Machine-learning estimates, not calculations

At the ML-r²SCAN+rVV10 level, InTaO4(110) covered by Pb(100) (remark: this method failed a lab check: work of separation) shows an interface separation energy of 0.74 J m⁻².
According to ML-r²SCAN+rVV10, Sc2O2S(0001) covered by LaMg2(110) (remark: this method failed a lab check: work of separation) has an interface separation energy of 1.07 J m⁻².
At the ML-r²SCAN+rVV10 level, rhombohedral InSe(0001) covered by ZrGe(001) (remark: this method failed a lab check: work of separation) shows an interface separation energy of 0.7 J m⁻².
At the ML-r²SCAN+rVV10 level, ZrTe(10-11) covered by TaB2(10-11) shows an interface separation energy of 2.44 J m⁻².
According to ML-r²SCAN+rVV10, CoAl(110) on SnO(001) (litharge structure) (remark: this method failed a lab check: a work of adhesion's change between two substrates) has a work of interfacial separation per unit area of 1.41 J m⁻².
According to ML-r²SCAN+rVV10, Zn(0001) deposited on polar orthorhombic hafnia-structured ZrO2(100) (remark: this method failed a lab check: a work of adhesion's change between two substrates) has a work of interfacial separation per unit area of 0.57 J m⁻².
At the ML-r²SCAN+rVV10 level, Pd(110) covered by Na(111) shows an interface separation energy of 2.15 J m⁻².
According to ML-r²SCAN+rVV10, CaGa2As2(10-14) covered by Li3N(11-20) has an interface separation energy of 1.38 J m⁻².
According to ML-r²SCAN+rVV10, P63/m Si3N4(10-10) on Ia-3 AgSbF6(110) has an interface separation energy of 1.89 J m⁻².
According to ML-r²SCAN+rVV10, Ag3AsS4(010) covered by Cu2CdSiSe4(010) has an interface separation energy of 0.66 J m⁻².
According to ML-r²SCAN+rVV10, SiSe2(110) covered by Sr2Nb5O9(001) (remark: this method failed a lab check: work of separation) has an interface separation energy of 0.75 J m⁻².
At the ML-r²SCAN+rVV10 level, La(001) deposited on BaF2(111) (remark: this method failed a lab check: a work of adhesion's change between two substrates) shows a work of interfacial separation per unit area of 0.76 J m⁻².
At the ML-r²SCAN+rVV10 level, Pm-3m NbRh3(110) on Pm-3m HoTl(100) shows an interface separation energy of 4.58 J m⁻².
According to ML-r²SCAN+rVV10, SrHg(111) covered by TiAl(110) has an interface separation energy of 1.68 J m⁻².
At the ML-r²SCAN+rVV10 level, LaOCl(001) covered by rhombohedral CuAlO2(01-12) shows an interface separation energy of 0.43 J m⁻².
According to ML-r²SCAN+rVV10, Ga(010) deposited on C54-structured TiSi2(001) (remark: this method has passed no lab check, and failed one on pairs that react) has a work of interfacial separation per unit area of 2.12 J m⁻².
According to ML-r²SCAN+rVV10, CaZnF4(101) covered by Ti5Al2C3(0001) (remark: this method failed a lab check: work of separation) has an interface separation energy of 2.95 J m⁻².
According to ML-r²SCAN+rVV10, Na(100) covered by BaNb4O6(001) has an interface separation energy of 1.36 J m⁻².
At the ML-r²SCAN+rVV10 level, Sm(0001) covered by Cu3Ge(001) shows an interface separation energy of 2.68 J m⁻².
According to ML-r²SCAN+rVV10, YB6(111) covered by Ti3Ge(101) has an interface separation energy of 3.05 J m⁻².
According to ML-r²SCAN+rVV10, Ca4Al6O13(100) covered by TbNiSb(100) has an interface separation energy of 1.43 J m⁻².
At the ML-r²SCAN+rVV10 level, Pb2ZrTiO6(100) [perovskite (110)] covered by Co2MnGa(100) (remark: this method failed a lab check: work of separation) shows an interface separation energy of 2.08 J m⁻².
At the ML-r²SCAN+rVV10 level, TlBiS2(10-14) covered by As2Se3(010) shows an interface separation energy of 0.37 J m⁻².
According to ML-r²SCAN+rVV10, MgMoN2(0001) covered by ZnGeO3(0001) has an interface separation energy of 2.45 J m⁻².
At the ML-r²SCAN+rVV10 level, P4/mcc NbTe4(100) on Pm-3m NbO(100) shows an interface separation energy of 2.15 J m⁻².
At the ML-r²SCAN+rVV10 level, F-43m AlAs(110) on Pm-3m CsCl(100) shows an interface separation energy of 0.72 J m⁻².
At the ML-r²SCAN+rVV10 level, I41md NbAs(001) on Cmcm CsCuO(100) (remark: this method failed a lab check: work of separation) shows an interface separation energy of 0.42 J m⁻².
At the ML-r²SCAN+rVV10 level, BeSiN2(010) covered by CaO(100) shows an interface separation energy of 2.46 J m⁻².
According to ML-r²SCAN+rVV10, AlP(100) covered by GaAs(100) has an interface separation energy of 2.49 J m⁻².
According to ML-r²SCAN+rVV10, Pm-3m TbHg(100) on P6/mmm YCu5(0001) has an interface separation energy of 2.87 J m⁻².
At the ML-r²SCAN+rVV10 level, Fddd TiGe2(001) on P-31c Ti6O(0001) shows an interface separation energy of 4.38 J m⁻².
At the ML-r²SCAN+rVV10 level, AgGaSe2(110) covered by SrTl(110) (remark: this method failed a lab check: work of separation) shows an interface separation energy of 1.25 J m⁻².